Surrogate-model predictions

| crystal | symmetry | case | functional | migration barrier [eV] |
|---|---|---|---|---|
| zinc-blende ZnSe | - | migration of the Hf_Zn–V_Zn pair, charge state -1 | estimated HSE | 1.72 |
| diamond-cubic Ge | - | Sbᵢ migration, charge state +1 | ML-predicted r²SCAN | 1 |
| 3C-SiC | - | migration of the Bi_C–V_C pair, charge state -2 | ML-estimated r²SCAN | 4.99 |
| diamond-cubic Si | - | Mnᵢ migration, charge state +2 | ML-HSE | 0.84 |
| C | Fd-3m | Zn migration by the vacancy mechanism, diamond-cubic, on C's site, paired with a vacancy of C, charge 0 | ML-predicted r²SCAN | 8.59 |
| zinc-blende CdTe | - | Pᵢ migration, charge state -1 | surrogate r²SCAN | 0.77 |
| tetragonal ZrO₂ | - | Sbᵢ migration, charge state -1 | estimated HSE | 0.9 |
| ordered zinc-blende GaInAs₂ | - | Hfᵢ migration, charge state 0 | ML-predicted r²SCAN | 1.13 |
| YF3 | Pnma | Co migration by the interstitial mechanism, orthorhombic, charge +2 | ML-HSE | 1.75 |
| anatase TiO₂ | - | Hᵢ migration, charge state -1 | surrogate r²SCAN | 0.79 |
| bcc W | - | migration of the P_W–V_W pair | ML-predicted r²SCAN | 1.96 |
| hcp Ru | - | migration of the N_Ru–V_Ru pair | surrogate r²SCAN | 1.73 |
| monoclinic HfO₂ | - | Wᵢ migration, charge state +6 | surrogate r²SCAN | 2.44 |
| Al2O3 | C2/m | C migration by the vacancy mechanism, θ-phase, on Al's site, paired with a vacancy of Al, charge -2 | ML-estimated r²SCAN | 3.49 |
| hexagonal La₂O₃ | - | Taᵢ migration, charge state +3 | ML-predicted HSE | 1.64 |
| LaAlO3 | R-3c | vanadium migration by the interstitial mechanism, rhombohedral, charge +2 | ML-estimated r²SCAN | 2.04 |